Estimated by a model fitted to DFT

ML-predicted HSE06 predicts that the C_O-Na_Cu complex in cuprite Cu2O has a charge-neutral pair binding energy of -0.16 eV.

ML-estimated HSE06 gives Fe on Ga's site next to Mn on Ga's site in hexagonal GaN (remark: shallow levels aren't counted) a +2/+1 thermodynamic level (from VBM) of 0.22 eV.